Estimates for ideal, clean interfaces

crystal, theory, work of separation [J/m²]
Fm-3m ThSe(100) on Pm-3m Ni3Si(111), ML-r2SCAN+rVV10, 2.7